Surrogate-model predictions

ferroelectric orthorhombic HfO2, O at a site normally held by Hf paired with Si on the Hf sublattice at nearest-neighbour distance by ML-predicted HSE06 → binding energy (positive if they attract) (Fermi level at the conduction band's bottom) -0.01 eV
α-Al2O3, Sc on Al's site next to interstitial Co by estimated HSE06 → binding energy associated with Sc_Al(0) + Co_i(+1) → Sc_Al–Co_i(+1) 0.31 eV